Values estimated by a neural network for real and hypothetical materials

ZrRhSb (Pnma) | ML-r2SCAN | reflectance (633 nm) 51 %
LuPd2Si2 (P4/nmm) | ML-r2SCAN | reflectance (633 nm) 55 %
NiSn2As (Fm-3m) | ML-r2SCAN | reflectance (633 nm) 70 %
La2Rh4GeB4 (C2) | ML-r2SCAN | reflectance (633 nm) 48 %
GaZr2Ir (P4/mmm) | ML-r2SCAN | reflectance (633 nm) 57 %
Y4Zn2AsSe (I4mm) | ML-r2SCAN+rVV10 | reflectance (633 nm) 41 %
Pd2InBi (P4/mmm) | ML-r2SCAN | reflectance (633 nm) 61 %
Ta7Ti8Ge6Mo3C9 (C2/m) | ML-r2SCAN | reflectance (633 nm) 52 %
Ga3Cu20Ag6Pd2Rh4 (Cmmm) | ML-r2SCAN | reflectance (633 nm) 65 %
Hf2TiZn3 (P4/mmm) | ML-r2SCAN | reflectance (633 nm) 56 %
CaHfTe3S (Cm) | ML-r2SCAN+rVV10 | reflectance (633 nm) 40 %
CsRb2In6 (Immm) | ML-r2SCAN | reflectance (633 nm) 52 %
Sc6CuSi2Pt18 (C222) | ML-r2SCAN | reflectance (633 nm) 56 %
Bi2Ag2GaO4Se2 (I4/mmm) | ML-r2SCAN+rVV10 | reflectance (633 nm) 18 %
La3Sc4Zn30Ir (Cm) | ML-r2SCAN | reflectance (633 nm) 60 %
ZrCuNi2 (I4/m) | ML-r2SCAN | reflectance (633 nm) 57 %
TiMnFeBe (P1) | ML-r2SCAN | reflectance (633 nm) 55 %
LaZn22 (Fd-3m) | ML-r2SCAN | reflectance (633 nm) 72 %
In4Pt4Cu (Immm) | ML-r2SCAN | reflectance (633 nm) 59 %
Y3Pt4Ga (P4/mmm) | ML-r2SCAN | reflectance (633 nm) 57 %
TaCrTe5 (Cmcm) | ML-r2SCAN+rVV10 | reflectance (633 nm) 43 %
LaMg7Cu4Ag (P-3) | ML-r2SCAN | reflectance (633 nm) 73 %
Ho6Zr11Al8Sn (P6_3/mcm) | ML-r2SCAN | reflectance (633 nm) 54 %
Hf4Rh13N4 (Cmmm) | ML-r2SCAN | reflectance (633 nm) 54 %